Estimates, from a fitted model

For each compound: ML-estimated energy gap [electron volts]; ML-estimated thermal conductivity [W m⁻¹ K⁻¹]; ML-estimated average atomic volume [Å^3]; ML-estimated highest phonon frequency [cm^-1]
Zr₃VS₆, 0.31 2.45 19.9 370
La₁.₁₂Bi₀.₈₈S₃, 1.06 0.70 24 310
P₄Pb₇S₁₃, 2.11 0.68 25 500
CaHO₉P₃ (No. 2), 8.02 1.84 11.9 1800
Na₁.₉Li₀.₁MoI₄O₁₄, 3.20 0.97 14.8 900
CoSbSe, 0.41 6.3 18.2 290
Ga₂Hg₀.₈Zn₀.₂S₄, 2.89 1.68 22 380
In₀.₃₇Al₀.₆₃As, 1.86 7.6 24 370